Approximate values from a learned model for known or invented materials (not first-principles results):

We ran ML-HSE06 on KNSeSi (space group P4322) and found that its optical polarizability is 9 Å³ per formula unit. When a-Si0.71Al0.24P0.05O1.905 is calculated with ML-r2SCAN+rVV10 (remark: a learned potential made the glass), the mean cation coordination number is 4.0. When Al3GaSc2 (space group Pmm2) is calculated with ML-r2SCAN, the vF,rms is 5.8 ×10⁵ m/s. When BaSr2Ir6Pt9 (space group Cmme) is calculated with ML-r2SCAN, the d ln μ/d ln V of the magnetic moment μ is 6.2. We ran ML-r2SCAN on Ag2AlMo12Sn3 (space group I4mm) and found that its Ranganathan–Ostoja-Starzewski anisotropy index is 0.4. When Mg4Zn6Ga8CuPd (space group P4/mmm) is calculated with ML-r2SCAN, the ε″(633 nm) is 27. When a (10-3)-oriented surface of Br5Cs2H6K4MgTb (space group P21) (from the bulk band edges) is calculated with ML-r2SCAN+rVV10 (remark: 4f levels left out), the conduction band minimum below the vacuum level is 0.8 eV. When Tl(0001) on LiAlO2(100) (γ-LiAlO2 structure) is calculated with ML-r2SCAN+rVV10 (remark: this method failed a lab check), the equilibrium wetting angle θeq is 104 °. We ran ML-r2SCAN+U on LaNiO6Te (space group P42nm) and found that its d ln μ/d ln V of the magnetic moment μ is 1.3. We ran ML-r2SCAN on NaSSbSe2 (space group Cmcm) and found that its valence-band separation Ev1 − Ev2 is 0.10 eV. We ran ML-r2SCAN on AgCsI2 (space group R-3m) and found that its net magnetization is 0.00 Bohr magnetons per atom. We ran ML-r2SCAN+rVV10 on CoP2S7 (space group C2) (at a temperature of 300 K) and found that its volumetric heat capacity at constant volume is 1.5 MJ/(m³ K). When Ga7K2Pd (space group P-62m) is calculated with ML-r2SCAN, the ε″ (interband, 2 eV) is 21. We ran ML-r2SCAN on AlC2Hf2Pd (space group P63/mmc) and found that its energy of cohesion is 6.8 eV atom⁻¹. We ran ML-r2SCAN+U on CoMg6O8Tl (space group Cmmm) and found that its mean atomic volume is 11 Å^3/atom. We ran ML-r2SCAN on BaGe2Y (space group C2/m) and found that its plasma frequency along the direction where it is lowest is 1.4 eV.